Machine-learning estimates, not calculations

estimated HSE06 run on antiferrodistortive SrTiO3, first-neighbour pair formed by Br occupying one O site and the Fe_i defect finished: binding energy (positive if they attract) (between neutral defects) = 0.05 eV
estimated HSE06 run on wurtzite GaN in P63mc, Ge_Ga-K_Ga pair finished: charge-conserving binding energy for Ge_Ga(+1) + K_Ga(+1) → Ge_Ga–K_Ga(+2) = 0.07 eV
ML-predicted HSE06 run on wurtzite ZnO, nearest-neighbour configuration of Cl at an interstitial site and one Ga atom in place of a host O atom finished: binding energy of the pair in charge state +2 = 0.25 eV
ML-predicted HSE06 run on 4H-SiC, Ti occupying one C site paired with the Al_Si substitutional defect at nearest-neighbour distance finished: binding energy of the -1 complex = -0.1 eV
ML-predicted HSE06 run on rutile GeO2 in P42/mnm, S in place of one O atom beside substitutional P on the O sublattice finished: pair binding energy (P_O(+5) + S_O(0) → P_O–S_O(+5)) = 1.16 eV
ML-predicted HSE06 run on monoclinic HfO2 in P21/c, 1NN complex of one Fe atom in an interstitial position with the Cu interstitial finished: reaction energy gain for Cu_i(+1) + Fe_i(0) → Cu_i–Fe_i(+1) = 0.48 eV
ML-HSE06 run on bixbyite Y2O3, nearest-neighbour pair of Na at an interstitial site and one Zr atom in place of a host Y atom finished: binding energy when E_F lies at mid-gap = -0.09 eV
ML-estimated HSE06 run on anatase TiO2, vanadium interstitial complexed with a Zn atom occupying a Ti lattice site finished: binding energy of the complex (positive if bound) for neutral pair from neutral constituents = 5.18 eV
ML-estimated HSE06 run on m-ZrO2, complex of Ba substituting for Zr and Ti replacing a Zr atom finished: complex binding energy with E_F at the host's own trapped hole's level = 0.05 eV
estimated HSE06 run on β-Ga2O3, nearest-neighbour pair of Ge occupying one Ga site and a single F interstitial finished: Fermi-level-dependent binding energy at the conduction band's bottom = 0.49 eV
estimated HSE06 run on bulk 2H-MoS2, Sn on Mo's site next to Ti on Mo's site finished: complex binding energy, Sn_Mo(-1) + Ti_Mo(-2) → Sn_Mo–Ti_Mo(-3) = -0.68 eV
surrogate HSE06 run on wurtzite AlN, In_Al-Al_i complex finished: binding energy of the complex formed via In_Al(0) + Al_i(+1) → In_Al–Al_i(+1) = 0.28 eV
surrogate HSE06 run on diamond cubic Si in Fd-3m, nearest-neighbor pair of Ni in place of one Si atom and Bi substituting for Si finished: association energy for Bi_Si(+1) + Ni_Si(0) → Bi_Si–Ni_Si(+1) = 0.28 eV
ML-predicted HSE06 run on theta-Al2O3 in C2/m, Si atom occupying an O site beside Na substituting for Al finished: binding energy in the neutral charge state = 5.9 eV
ML-estimated HSE06 run on alpha-quartz SiO2, Sn on the Si site paired with a K_i interstitial finished: energy released by the reaction Sn_Si(0) + K_i(-1) → Sn_Si–K_i(-1) = 3.42 eV
estimated HSE06 run on germanium, Al_Ge-Cl_Ge pair finished: binding energy (positive if they attract) (between neutral defects) = 1.8 eV
estimated HSE06 run on bixbyite In2O3, N_O-Ti_In pair finished: defect-pair binding energy for N_O(+1) + Ti_In(+1) → N_O–Ti_In(+2) = 0.22 eV
estimated HSE06 run on h-BN in P63/mmc, single Sc atom replacing B next to a single C atom replacing B finished: energy gain upon C_B(0) + Sc_B(-1) → C_B–Sc_B(-1) = 1.06 eV
ML-predicted HSE06 run on zinc-blende ZnTe, first-neighbour pair formed by Si on the Zn sublattice and the W-on-Zn substitution finished: binding energy (positive if they attract) (Fermi level at mid-gap) = 0.26 eV
ML-HSE06 run on beta-Si3N4, Y on Si's site next to Zr on Si's site finished: binding energy for E_F pinned at mid-gap = 0.04 eV
surrogate HSE06 run on zinc-blende CdTe, vacancy on the tellurium site next to a nitrogen atom at an interstitial site finished: neutral complex dissociation energy = 1.62 eV
estimated HSE06 run on cassiterite (SnO2), Ga_Sn-Re_Sn complex finished: complex binding energy for total charge +1 = 1.05 eV
ML-predicted HSE06 run on HfSiO4 in I41/amd, vacancy on the Hf sublattice directly beside substitutional Cu on the Si site finished: pair binding energy at total charge +2 = 1.3 eV
ML-HSE06 run on zinc-blende GaAs, substitutional Be on the Ga sublattice next to an O interstitial finished: E_B (neutral) = 0.35 eV